These calculated values have been blurred a little, so none is exact

We ran approximate HSE06 on Heᵢ diffusion in zircon-type HfSiO₄ (net charge 0) and found that its migration barrier (along [0 0 1]) is 0.13 eV.
When a Mn–vacancy defect pair (Mn_Ga–V_N) in hexagonal GaN is calculated with approximate HSE06, the transition level above valence band (+2/+1) is 0.49 eV.